All results below come from a machine-learned surrogate that estimates what the named method would give; none is a calculation or measurement. Some random noise has been added.

Based on estimated HSE06 hybrid DFT, the Eb for neutral pair from neutral constituents (> 0 is attractive) for the O-Na pair (O(As)–Na(i)) in zinc-blende gallium(III) arsenide is estimated at about 1.01 eV.
Density functional theory with estimated HSE06 hybrid DFT puts the binding energy (positive if they attract) (between neutral defects) for N on O's site next to interstitial Sc in bixbyite In2O3 (Ia-3) at 3.30 eV.
In the case of monolayer WSe$_{2}$ with the Zr adatom sitting right next to Ba occupying one W site, the complex binding energy (sum of the two neutral formation energies minus that of the neutral pair) from estimated HSE06 hybrid DFT is 1.65 eV.
If you need the association energy for neutral pair from neutral constituents (energy cost of separating the pair) for the C_O-Be_Sr associate in antiferrodistortive SrTiO3, estimated HSE06 hybrid DFT gives 0.2 eV.
As for the (Liᵢ + Sb_Ge) complex in rutile GeO₂ (P4₂/mnm), the association energy for neutral pair from neutral constituents (positive = bound) with estimated HSE06 hybrid DFT comes out at about 0.2 eV.
The table lists the estimated HSE06 hybrid DFT complex binding energy (positive = bound) for neutral defects for a complex of a substitutional Sr impurity at the Ga site and a substitutional C impurity at the O site in beta-Ga₂O₃ as 0.9 eV.
The estimated HSE06 hybrid DFT value of the association energy for neutral defects (positive = bound) for the v_O–Ta_N complex in orthorhombic N2 O1 Si2 (Cmc2₁) is 0.7 eV.
Within the estimated HSE06 hybrid DFT approximation, the binding energy of the complex for neutral pair from neutral constituents (positive if bound) for the V_La-Wᵢ complex in rhombohedral lanthanum aluminum oxide takes the value 9.91 eV.
System: a Cl–H defect pair (Cl_i–H_O) in cuprite red copper oxide; functional: estimated HSE06 hybrid DFT; E_b for neutral pair from neutral constituents (energy cost of separating the pair): about 1.2 eV.
The estimated HSE06 hybrid DFT E_bind for neutral defects (> 0 is attractive) for interstitial Ni next to interstitial S in CaF2 (Fm-3m) is 5.05 eV.
Density functional theory with estimated HSE06 hybrid DFT puts the pair binding energy for the 1NN complex of a single Si atom replacing Se with an adsorbed S atom in monolayer MoSe$_{2}$ (remark: all defects neutral) at 2.2 eV.
We report the estimated HSE06 hybrid DFT binding energy of the complex for neutral defects (positive if bound) for the (C_i–H_i) defect complex in quartz-type GeO2 as 3.3 eV.
The table lists the estimated HSE06 hybrid DFT binding energy (positive if they attract) (between neutral defects) for F on S's site next to N on S's site in 2H-WS2 (P63/mmc) as about 1.46 eV.
When a complex of a fluorine dopant on an oxygen site and a palladium interstitial defect (F$_{O}$–Pd$_{i}$) in orthorhombic HfO$_{2}$ (Pca2$_{1}$) is treated with estimated HSE06 hybrid DFT, the pair binding energy (energy cost of separating the pair) for neutral pair from neutral constituents is 0.37 eV.
